Estimates, from a fitted model

# ML-estimated thermal conductivity κ [W/mK]; ML-estimated melting point [K]; ML-estimated formation energy [eV per atom]
Ba0.39Sr0.61SnO3 (barium strontium tin oxide) = 3.63, 2082, -2.6
Ba6S5Se = 3.11, 2180, -2.4
HoBr0.6Cl0.4O = 3.12, 1708, -3.4
Li0.4WO0.9S2.1 = 3.13, 1098, -1.1
MgSnP2 = 7.8, 1190, -0.42
La0.35Y0.65S [Fm-3m] = 28.9, 2262, -2.3
CdAg2SnSe4 (cadmium silver tin selenide) = 0.80, 1084, -0.38
Eu2ZnO4 (europium zinc oxide) = 4.43, 2008, -2.9
FeO3 (iron oxide) = 5.6, 441, -0.80
Al4In3P7 (aluminum indium phosphide) = 17.6, 1625, -0.56
Y-Sn-Rh compound YSn2Rh = 15.8, 1628, -0.79
V2PdS6 (vanadium palladium sulfide) = 12.6, 1201, -0.75
MgAs (magnesium arsenide) = 2.34, 1315, -0.59
Al0.7In0.3As = 8.7, 1487, -0.50
Ca1.008Mg0.984Fe0.0047Co0.0003Mn0.003C2O6 = 5.7, 1314, -2.4
LuTaS0.24O3.76 = 2.15, 2043, -3.4
CsPb2I5 (cesium lead iodide) = 0.313, 717, -0.9
Zr3Ni3P4 [I-43d] = 6.6, 1965, -1.2
Pt0.92Bi0.08S = 6.2, 1351, -0.38
F3P = 1.72, 184, -2.4
RbBa2Br5 (rubidium barium bromide) = 0.65, 989, -2.5
Cd0.03Zn0.97Te (cadmium zinc telluride) [F-43m, #216] = 7.5, 1467, -0.60
Cs4Ta9Se9 (cesium tantalum selenide) [P-1, #2] = 2.63, 1708, -0.9
Hg4Se10Zr3 = 0.70, 1199, -0.9